# Estimates from a network trained on simulations for known or invented materials (not calculations)

When silver(I) hexafluoroantimonate (AgSbF₆) (R-3, no. 148) is calculated with ML-r2SCAN meta-GGA, the sum of infrared (IR) band intensities is 1348 km/mol. We ran ML-HSE06 hybrid DFT on Na₃Mn₂O₈ (R3m, no. 160) and found that its volumetric mass density is 2.82 g/cm3. When Fe₆Ni₄O₁₅ (P-1, no. 2) is calculated with ML-r²SCAN+U shifted to the HSE06 gap, the n(589 nm) is 3.01. We ran ML-r2SCAN meta-GGA on Zr₂SnPd₃O₁₂ (P2/c, no. 13) and found that its mdh* is 5.9 m_e.